# Neural-network predictions for known or invented materials (not simulated directly)

orthorhombic ZnLa3Si2 [Cmcm] by ML-r2SCAN+D4 → estimated E_gap 0.00 eV
amorphous Si45La30Sc25 oxide by ML-r2SCAN+rVV10 (remark: a learned potential made the glass) → formation energy per atom -3.45 eV per atom
Ba2NbWN5 [Cmc21], Dy on W's site by ML-r2SCAN with HSE06 band edges (remark: further charges may be stable; 4f levels left out) → (-1/0) thermodynamic transition level above the valence band edge 0.98 eV
PdCo5 [Fmmm], (111) surface by ML-r²SCAN → r²SCAN adsorption energy of NH3 -0.88 eV